* β-Al1.25Ga0.75O3/β-In0.25Ga1.75O3 on β-Ga2O3(−201): an ML model of a dielectric-dependent hybrid with spin–orbit coupling (remark: this method failed a lab check) VBO (β-Al₁.₂₅Ga₀.₇₅O₃ − β-In₀.₂₅Ga₁.₇₅O₃) -0.40 eV
* Ag-Cd-Sn compound Ag₂CdSn [No. 216]: ML-DFT-r2SCAN elastic shear modulus 11.9 GPa
* TlCd₂GaBiS₆ [No. 146]: ML-DFT-HSE06 estimated band gap 0.45 eV
* monolayer MoS2 on W(111): ML-r²SCAN+rVV10 work of separation without relaxation 2.20 J/m²
* AuSn₄(010) [Ccce] on top of MgSb₂O₆(100) [P4₂/mnm]: ML-r²SCAN+rVV10 (remark: this method failed a lab check) work of separation W_sep 1.09 J/m²
* amorphous Si96La4 oxynitride with 35% N: ML-DFT-r2SCAN (remark: a learned potential made the glass) static relative permittivity 6.21
* P42/mnm ZnF2(101) on I-42d AgAlTe2(110): ML-r²SCAN+rVV10 with HSE06 band edges VBO (ZnF₂ − AgAlTe₂) -4.28 eV
* GdSiO [No. 166]: ML-DFT-r2SCAN electron effective mass 0.77 m_e